Estimated by a model fitted to DFT

| crystal | case | method | migration barrier [eV] |
|---|---|---|---|
| 4H-silicon carbide | Sc–vacancy pair moving on the Si sublattice, neutral charge state | ML-predicted r²SCAN | 4.8 |